Estimated by a model fitted to DFT

We ran ML-r²SCAN+rVV10 on Cmcm BaPd(010) on Fm-3m PrH2(110) and found that its work of separation is 0.76 J/m².